Machine-learning estimates, not calculations

With ML-estimated HSE06, we obtain for a Fe_i interstitial beside a F interstitial in monoclinic HfO2 (space group P21/c) (remark: shallow levels aren't counted) a thermodynamic +1/0 level above the valence band of 2.7 eV.
Calculations on Fe on Al's site next to Fe on Al's site in alpha-Al2O3 with ML-HSE06 (remark: shallow levels aren't counted) yield a E(-1/-2) − E_VBM of 4.77 eV.